These calculated values have been blurred a little, so none is exact

| crystal | symmetry | system | theory | remark | result |
|---|---|---|---|---|---|
| SnO2 | P42/mnm | F_int, q = +1, rutile | approximate HSE06 | - | migration barrier (along [1 1 0]) 2.17 eV |
| InGaZnO4 | P2/m | nearest-neighbour pair of Li on the Zn sublattice and the Ga vacancy, an ordered alloy | approximate HSE06 | Li_Zn–v_Ga(-3) can rearrange into a lower defect; Li_Zn–v_Ga can rearrange into a lower defect; v_Ga(-2) can rearrange into a lower defect; v_Ga can rearrange into a lower defect | complex binding energy for total charge -3 -0.03 eV |
| alpha-quartz GeO2 | P3121 | Al on Ge's site next to N on O's site | approximate HSE06 | - | energy lowering upon pairing, Al_Ge(-1) + N_O(0) → Al_Ge–N_O(-1) -0.34 eV |
| α-Al2O3 | - | Mg on Al's site next to Zr on Al's site | approximate HSE06 | - | +1/0 thermodynamic level (from VBM) 0.78 eV |
| beta-Ga2O3 | C2/m | Be on Ga's site next to Cl on O's site | approximate HSE06 | - | +2/+1 thermodynamic level (from VBM) 0.79 eV |
| HfO2 | Pca21 | C_O substitution paired with a La atom occupying a Hf site | approximate HSE06 | - | equilibrium binding energy at mid-gap 0.85 eV |
| zinc-blende GaAs | - | S substituting for As directly beside N at a site normally held by As | approximate HSE06 | the host may rearrange around N_As–S_As(-1) | energy lowering upon pairing, N_As(0) + S_As(+1) + 2 e⁻ → N_As–S_As(-1) -0.09 eV |
| 2H-MoS2 | P63/mmc | F at a S site paired with substitutional W on the Mo sublattice | approximate HSE06 | - | reaction energy gain for F_S(-1) + W_Mo(0) → F_S–W_Mo(-1) -0.2 eV |
| AlN | - | Ar(i)(0), wurtzite | approximate HSE06 | r2SCAN's barrier changed by +0.46 eV from the smaller supercell to the larger, so it may not be converged in the cell's size | long-range migration barrier (within the (0 0 1) plane) 1.53 eV |
| zinc-blende AlAs | - | Sb substituting As and migrating via a As vacancy with charge -1 | approximate HSE06 | - | activation energy for migration (in all three dimensions) 2.58 eV |
| wurtzite GaN | - | vacancy left by a missing Ga atom paired with substitutional Zn on the Ga site at nearest-neighbour distance | approximate HSE06 | Zn_Ga–v_Ga can rearrange into a lower defect | binding energy (positive if they attract) (Fermi level at mid-gap) 0.32 eV |
| Y2O3 | - | He_i in the 0 charge state, bixbyite | approximate r2SCAN | - | migration barrier (in all three dimensions) 0.64 eV |